Machine-learning estimates, not calculations

Pnma TiSi(001) on P21/m MoTe2(001) / surrogate r2SCAN+rVV10 / W_sep: 1.16 J m-2
Cmcm CaAg(111) on C2/m Ga2O3(100) / surrogate r2SCAN+rVV10 (remark: this method failed a lab check: work of separation) / W_sep: 1.09 J m-2
rhombohedral Bi₄Se₃(0001)/hexagonal LaSeF(0001) stack / surrogate r2SCAN+rVV10 (remark: this method failed a lab check: work of separation) / W_sep: 0.52 J m-2
tetragonal Nb₃B₂(111)/orthorhombic PdGe(101) stack / surrogate r2SCAN+rVV10 / W_sep: 3.42 J m-2
hexagonal Nb₂GaC(0001)/face-centered cubic Pt(100) stack / surrogate r2SCAN+rVV10 / W_sep: 6.48 J m-2
tetragonal CuAl₂(110)/hexagonal LaGa₂(101̄1) stack / surrogate r2SCAN+rVV10 / W_sep: 1.96 J m-2
fcc Cu(110)/cuprite Cu₂O(110) stack / surrogate r2SCAN+rVV10 (remark: this method failed a lab check: work of separation) / W_sep: 2.66 J m-2
cubic YB₆(111)/orthorhombic CuSe₂(010) stack / surrogate r2SCAN+rVV10 / W_sep: 0.96 J m-2
hexagonal CuScO₂(101̄0)/trigonal Ho₂O₂Se(0001) stack / surrogate r2SCAN+rVV10 / W_sep: 1.16 J m-2
P63/mmc Mg(0001) on Pm-3m PdCu3(100) / surrogate r2SCAN+rVV10 / W_sep: 2.95 J m-2
hexagonal TiSe(101̄0)/face-centered cubic Rh(111) stack / surrogate r2SCAN+rVV10 / W_sep: 3.06 J m-2
I4/mmm In(101) on Fm-3m RbF(100) / surrogate r2SCAN+rVV10 (remark: this method failed a lab check: work of separation) / W_sep: 0.32 J m-2